Learned estimates of DFT results for materials that may not exist (not first-principles results).

ZnS0.9375Te0.0625/ZnS0.5Se0.125Te0.375 on Ge(110) by ML-HSE06 with spin–orbit coupling (remark: this method failed a lab check) => valence band discontinuity ΔE$_{v}$ (positive if higher in ZnS$_{0.9375}$Te$_{0.0625}$) -0.53 eV